Calculated results with some random noise added

garnet Y$_3$Al$_5$O$_{12}$ [Ia$\bar{3}$d], C$_{\mathrm{i}}$ migration, charge state -2 by approximate r2SCAN meta-GGA → migration barrier (in all three dimensions) 1.27 eV
diamond cubic silicon [Fd$\bar{3}$m], complex of a substitutional Au atom and a substitutional S atom by approximate HSE06 hybrid DFT (remark: at or just beyond a band edge in HSE06) → transition level above valence band (+2/+1) 0.24 eV